Estimates for ideal, clean interfaces

We ran ML-r2SCAN+rVV10 on TaN(10-11) [P-62m]/tetragonal BaSrTi2O6(100) [perovskite (110)] (remark: this method failed a lab check: work of separation) and found that its interfacial work of separation is 2.09 J/m^2.